# Machine-learning estimates for materials that may not exist (not first-principles results)

Ce2YN3 (Immm) by ML-DFT (r2SCAN) → bulk modulus 147 GPa
cubic V3Si(100)/rhombohedral GaF3(10-14) interface by ML-r2SCAN+rVV10 with HSE06 band edges (remark: this method failed a lab check) → electron barrier 1.40 eV
Li4ZnMn3(PO4)4 (Pm) by ML-r2SCAN+U, with HSE06's ε∞ → static dielectric constant 8.5
ZnRe2HgO9 (P21/m) by ML-DFT (r2SCAN) → electron effective mass 3.0 electron masses
AgZnGaS3 (Cm), neutral Ag vacancy, Ag-rich by ML-DFT (r2SCAN) → formation energy 0.72 eV
ZnS2O6H2 (P21/c) by ML-r2SCAN+rVV10 → electron effective mass 1.68 electron masses
PbTiO3/SrSn0.25Ti0.75O3 heterojunction, coherently strained to (001)-oriented Ba0.5Sr0.5HfO3 by an ML model of a dielectric-dependent hybrid+SOC (remark: this method failed a lab check) → electron barrier from the first layer into the second 0.25 eV
Ag2HgZrS4 (I-42m) by ML-GW (G0W0 from r2SCAN) → estimated band gap 1.76 eV